Values estimated by a neural network for known or invented materials (not first-principles results)

formula, symmetry, method, room-temperature resistivity [micro-ohm cm]
tetragonal NbAlFe5P, No. 99, ML-DFT (PBEsol), 61